Surrogate-model predictions

Compound  Functional  Remark  Work of separation [J/m²]
Hf2S(0001)/PbF4(001) interface  estimated r2SCAN+rVV10  this method failed a lab check: work of separation  8.9
Ni2In3(01-11)/hexagonal GaN(10-10) interface  estimated r2SCAN+rVV10  this method failed a lab check: work of separation  1.5
Ni(100)/LaRh2(110) interface  estimated r2SCAN+rVV10  -  3.4
Ama2 Sr2SnS4(100) on Pa-3 MgTe2(100)  estimated r2SCAN+rVV10  -  0.4
AgYTe2(001)/Lu2Ti2O7(100) interface  estimated r2SCAN+rVV10  -  1.1
TiO2-terminated BaTiO3(001)/Zr(0001) interface  estimated r2SCAN+rVV10  this method failed a lab check: a work of adhesion's change between two substrates  3.3
YScO3(100)/KF(100) interface  estimated r2SCAN+rVV10  -  0.7
Fd-3m LiGa(110) on R-3m B6P(10-11)  estimated r2SCAN+rVV10  this method failed a lab check: work of separation  2.7
tetragonal HfO2(100)/ZnTe(110) interface  estimated r2SCAN+rVV10  -  0.7
I4/mcm Ta2Ni(211) on Fm-3m Ba2MgWO6(111)  estimated r2SCAN+rVV10  this method failed a lab check: work of separation  2
P63/mmc Er(0001) on I4/mcm Hf2Ge(112)  estimated r2SCAN+rVV10  -  3
Ti(0001)/Cu2GeTe3(101) interface  estimated r2SCAN+rVV10  -  2.6
CuFeO2(01-12)/BaSnO3(100) interface  estimated r2SCAN+rVV10  -  1.8
Gd2BiO2(103)/BaSiO3(001) interface  estimated r2SCAN+rVV10  this method failed a lab check: work of separation  1.1
InF3(01-12)/Ta3N5(001) interface  estimated r2SCAN+rVV10  -  1.2
Mo-terminated Mo3Si(001)/NiAl(110) interface  estimated r2SCAN+rVV10  this method has passed no lab check, and failed one on pairs that react  3.3